| Formula | Space group | Case | Theory | Remark | Formation energy E_f of the defect with charge +1 for a Fermi level at the top of the valence band [eV] |
|---|---|---|---|---|---|
| MgBaO2 | Pmc21 | N substitutional on O (N_O), in the growth that favours it most | ML-r²SCAN with HSE06 band edges | further charges may be stable | 0.3 |
| YCdAsSe | P3m1 | As vacancy, in the growth that favours it most | ML-r²SCAN with HSE06 band edges | further charges may be stable | 1.0 |
| Li3GeSb3Te7 | P3m1 | Fe on Ge's site, in the growth that favours it most | ML-r²SCAN+rVV10 with HSE06 band edges | further charges may be stable | 0.5 |
| Sr6SeS5 | C2/m | F substitutional on Se (F_Se), in the growth that favours it most | ML-r²SCAN+rVV10 with HSE06 band edges | further charges may be stable | -2.1 |
| InRbSe | R-3m | H at an interstitial site (H_i), in the growth that favours it most | ML-r²SCAN+rVV10 with HSE06 band edges | further charges may be stable | 1.0 |
| Zr2N2Se | P63/mmc | In substitutional on N (In_N), in the growth that favours it most | ML-r²SCAN with HSE06 band edges | further charges may be stable | 3.8 |
| Ca2MgMoO6 | Fm-3m | F on O's site, in the growth that favours it most | ML-r²SCAN with HSE06 band edges | further charges may be stable | -2.8 |
| IrSbSe | P213 | F on Se's site, in the growth that favours it most | ML-r²SCAN with HSE06 band edges | further charges may be stable | 0.9 |